Surrogate-model predictions

YSF(10$\bar{1}$0) [P6$_{3}$/mmc]/NaYS$_{2}$(10$\bar{1}$4) [R$\bar{3}$m] interface by ML-r2SCAN+rVV10 => work of separation (WoS) 0.48 J/m^2